Task: estimate the ML-DFT-r2SCAN result for VAgAu$_{2}$ [P4/mmm].
Answer: bulk modulus B 129 GPa

Task: estimate the ML-r2SCAN+U+rVV10 and HSE06 result for Bi$_{2}$ZnO$_{3}$(CrO$_{4}$) [Pnma].
Answer: static dielectric constant κ 20.0

Q: What does ML-r2SCAN+rVV10 with HSE06 band edges give for cubic Ge(110) deposited on cubic PbS(110)?
A: The valence band discontinuity ΔE$_{v}$ (positive if higher in Ge) is 0.71 eV.

Q: What does ML-DFT-r2SCAN give for a-In–Ge–Te (13 at.% In, 11 at.% Ge and 76 at.% Te) (remark: a learned potential made the glass)?
A: The low-frequency dielectric constant is 31.2.

Q: What does ML-DD-RSH-CAM with spin-orbit coupling give for Ba$_{6}$La$_{2}$Al$_{4}$O$_{15}$ [Cc]?
A: The estimated band-gap energy is 7.04 eV.

Task: estimate the ML-DFT-r2SCAN result for a neutral O vacancy in La8HoCu7O24 [Pm-3m] (O-rich).
Answer: defect formation energy 0.66 eV

Q: What does ML-DFT-r2SCAN give for Y$_{4}$Ni$_{3}$Zn [I422]?
A: The plasma frequency is 2.94 eV.

Task: estimate the ML-r2SCAN+rVV10 result for a-Si-Al-Zr-O-N (cation ratio Si:Al:Zr = 56:26:18, N/(N+O) = 0.51) (remark: a learned potential made the glass).
Answer: density (d) 3.46 g/cm^3

Q: What does ML-r2SCAN+rVV10 give for cubic HfO$_{2}$(110) covered by trigonal AlPO$_{4}$(0001), coincidence cell 3 (remark: this method failed a lab check)?
A: The work of separation is 2.57 J/m².

Task: estimate the ML-DFT-r2SCAN result for Lu$_{2}$ZrZn$_{12}$Co$_{4}$Pd$_{2}$ [I4/mmm].
Answer: bulk modulus B 120 GPa

Task: estimate the ML-r2SCAN with HSE06 band edges result for Pt$_{3}$In/AlN(0001) (remark: this method failed a lab check).
Answer: n-type Schottky barrier height 3.18 eV

Task: estimate the ML-DFT-HSE06 result for Sn on Sb's site in Zn3Si2Ge3Sb3P5 [P-1] (remark: further charges may be stable).
Answer: (0/1-) charge transition level above the VBM 0.04 eV

Task: estimate the ML-r2SCAN+rVV10 result for Na$_{6}$Hf$_{2}$O$_{7}$ [C2/c].
Answer: enthalpy of formation -2.56 eV per atom

Q: What does ML-r2SCAN+rVV10 with HSE06 band edges give for hexagonal Pt$_{2}$Ge(11-21)/stannite Cu$_{2}$CdGeTe$_{4}$(103), coincidence cell 2 (remark: this method failed a lab check)?
A: The n-type Schottky barrier height is 0.30 eV.

Q: What does ML-BEEF-vdW, on RPBE's structures give for the (110) facet of YAg$_{3}$Al$_{2}$ [Cmmm]?
A: The E$_{ads}$(H) from BEEF-vdW is -0.39 eV.

Task: estimate the ML-r2SCAN+rVV10 result for a neutral vacant O site in La$_{2}$AgSbO$_{6}$ [P2$_{1}$/c] (O-rich).
Answer: defect formation energy 3.73 eV